TlPd$_{2}$IO$_{6}$ (space group Pnma, #62) was studied in ML-DFT (r2SCAN), where its mean electron mass equals 1.7 electron masses.
Within ML-DFT (r2SCAN), the ScBe$_{2}$C$_{2}$(11$\bar{2}$0) surface (space group P$\bar{3}$m1, #164) is found to have a surface energy of 1.8 J/m².
the Ti$_{29}$TaN$_{31}$(11$\bar{2}$0) surface (space group P3m1, #156) was studied in ML-DFT (r2SCAN), where its surface energy equals 2.4 J/m².
The point defect $\mathrm{Cl_{H}}$ in C$_{4}$H$_{12}$Cl$_{2}$FeO$_{4}$ (space group P2$_{1}$/c, #14) was studied in ML-r2SCAN with HSE06 band edges (remark: further charges may be stable), where its transition level above valence band (+1/0) equals 1.1 eV.